Rough figures, taken from calculations and perturbed at random.

Modelling the sulfur–niobium complex (S_O–Nb_Hf) in monoclinic hafnium(IV) oxide (P2_1/c) (remark: a level of Nb_Hf–S_O may be missing) with approximate HSE, one finds that the E_b for neutral defects (energy cost of separating the pair) is 0.53 eV.
For reference, the approximate HSE06+SOC electron barrier height shift for the As-doped a-Ni0.50(Si,Ge)0.50/Si0.5Ge0.5 contact (sample 2, dopant on Ge site 4 in plane 3, next to 4 Si) is -0.75 eV.
As for In0.5Al0.125Ga0.375P/Zn0.875Mg0.125Se0.75Te0.25 on GaAs(110), the valence band offset ΔE_v (positive if lower in the second layer) with approximate HSE06+SOC comes out at -0.19 eV.
The approximate r2SCAN (VASP, relaxed) functional places the energy of segregation from the bulk for Sb for Si in plane 1 (site 3, with 4 Co and 2 Si as neighbours) at a contact of amorphous Co0.50Si0.50 on Si, sample 2 at about -0.79 eV.
Checked the approximate HSE E(1-/2-) - E_VBM for C on As's site next to a vacancy of Al in zinc-blende AlAs (F-43m) (remark: C_As–v_Al can rearrange into a lower defect) and got 0.94 eV.
In approximate HSE, the partition energy ΔE_part (Si0.75Ge0.25 − Si) associated with Br as an interstitial at the interface of Si0.75Ge0.25 on Si(001) (1.69×10¹⁴ per cm²) (remark: the alloy is an ordered stand-in) is -0.22 eV.
For Sn in Co at 400 K, we find the approximate r²SCAN GB segregation free energy to be -0.76 eV.
Q: What is the approximate r2SCAN+rVV10 with HSE06 band edges electron barrier height for ScRh3(110) (Pm-3m) on Dy2O3(110) (Ia-3) (remark: this method failed a lab check: a barrier's change between two metals on one substrate; 4f levels left out)? A: about 1.6 eV.
According to approximate HSE, the E_b for neutral defects (energy cost of separating the pair) for the titanium–aluminum complex (Ti_Hf–Al_Hf) in baddeleyite-type hafnium(IV) oxide equals about 0.3 eV.
Approximate HSE | Al on Sn's site in rutile SnO2 (P42/mnm) | E(0/1-) - E_VBM | -0.06 eV
Approximate r²SCAN puts the ΔE_seg per defect for a co-doped Σ3(112) W grain boundary in a 3-fold cell, with interstice 1 occupied by F, interstice 3 by Si and the tight-site W atom replaced by P at about 0.11 eV.
